Surrogate-model predictions (not calculations).

Calculations on RuAl(110) on BeAl2O4(101) with ML-r²SCAN+rVV10 with HSE06 band edges yield a barrier height ΦBn of 4.51 eV. With ML-DFT (r2SCAN), we obtain for the (114) surface of Ca3PbSe4 (I4/mmm) an ionization potential of 4.48 eV. Calculations on a neutral O vacancy in Ti3O5 (P-1) (O-rich) with ML-r²SCAN+U yield an E_form of 6.13 eV. With ML-r²SCAN with hybrid band edges, we obtain for a film of amorphous Sc0.6Al0.4O0.91N0.39 on Ge (remark: a learned potential made the glass; this method failed a lab check) a CBO (Sc0.6Al0.4O0.91N0.39 relative to Ge) of 2.24 eV. With ML-DFT (r2SCAN), we obtain for CsFeGeO4 (No. 15) a rigidity modulus of 17.1 GPa. Calculations on the Ca4IrPt(001) surface (No. 15) with ML-DFT (PBEsol) yield a surface energy of 0.68 J/m^2. Calculations on a-B0.47Ti0.4Ga0.13O1.7 with ML-r²SCAN+rVV10 (remark: a learned potential made the glass) yield a dens. of 3.15 g/cm³. Calculations on Ca8CuZn2 (Cm) with ML-DFT (r2SCAN) yield an estimated Eg of 0.00 eV. Calculations on SnP3 deposited on AlN(000-1) with ML-DFT (r2SCAN) yield an interfacial energy per unit area (γ_int) of 1.75 J/m^2. With ML-DFT (r2SCAN), we obtain for the dilute limit of Ir doping in rhodium (Rh) (No. 223) a solution energy relative to the elemental solute of 0.01 eV. With ML-HSE06 + spin-orbit coupling, we obtain for the Al0.125Ga0.875As/In0.3125Al0.6875As0.6875P0.3125 interface, strained to GaAs (001) (remark: this method failed a lab check) a valence band offset (Al0.125Ga0.875As relative to In0.3125Al0.6875As0.6875P0.3125) of 0.35 eV. With ML-r²SCAN+rVV10, we obtain for a (0001)-oriented surface of zinc sulfide (ZnS) (No. 154) (from the bulk band edges) an ionization potential of 6.27 eV. With ML-DFT (r2SCAN), we obtain for WIr3 on AlGaSb2(001) an interfacial energy per unit area (γ_int) of 0.82 J/m^2. With ML-r²SCAN+rVV10, we obtain for C4H6LiN3O6 (No. 2) an electron band mass of 7.8 m_e. With ML-DFT (r2SCAN), we obtain for a-Ga0.84Sn0.16O1.58 (remark: a learned potential made the glass) a low-frequency dielectric constant of 11.9. Calculations on Cu_{La} in La3CuPbSe7 (No. 173) (under the most favorable growth conditions for the defect) with ML-r²SCAN with HSE06 band edges (remark: further charges may be stable) yield an E_form (EF at midgap) of 1.49 eV.